| crystal | symmetry | system | functional | ionization potential (IP) [eV] |
|---|---|---|---|---|
| (101) α-lanthanum sulfide surface | - | from the bulk band edges | ML-HSE06 hybrid DFT | 5.47 |
| (1-10) YSc2Ga3Ag6S12 surface | #1 | from the bulk band edges | ML-r2SCAN meta-GGA | 6.04 |
| BaTa2O6 | Pbcn | (110) surface, from the bulk band edges | ML-r2SCAN meta-GGA | 6.71 |
| (331) cesium hydride surface | #225 | from the bulk band edges | ML-r2SCAN+rVV10 | 3.24 |
| (112) osmium sesquisilicide surface | #116 | from the bulk band edges | ML-HSE06 hybrid DFT | 5.14 |
| (12-31) Pt3B8S14 surface | #147 | from the bulk band edges | ML-r2SCAN+rVV10 | 5.77 |
| (001) C13H10CuN2O6 surface | #2 | from the bulk band edges | ML-r2SCAN+rVV10 | 5.70 |
| (201) CsLa(CO3)2 surface | #15 | from the bulk band edges | ML-HSE06 hybrid DFT | 7.20 |